Estimates, from a fitted model

# ML-estimated microhardness [gigapascals]; ML-estimated incompressibility [GPa]
Cr0.38W0.62: 6.6, 272
Si0.98C0.02O2: 10.7, 42.4
Ti2Al0.2Sn0.8C: 4.04, 152
SnGe2: 4.63, 64
Cu2Pt: 3.27, 188
MgMnSi: 5.6, 74
Y2C3N6: 5.8, 88
AsTePd: 5.1, 92